Surrogate-model predictions (not first-principles results)

When BaCuGeTl₂ in I4mm, tetragonal is calculated with ML-r²SCAN, the Debye velocity is 1.86 km s⁻¹. When GeO₁₆Pb₇ in Immm, orthorhombic is calculated with ML-r²SCAN, the cohesive energy is 3.89 eV per atom. We ran ML-r²SCAN on Cu₃PY in P4mm, tetragonal and found that its reflectivity at 550 nm is 44.9 %. When BaF₂O₂RaSe₂Y₂ in P4/mmm, tetragonal is calculated with ML-r2SCAN+rVV10, the atomic volume is 21.6 Å³ per atom.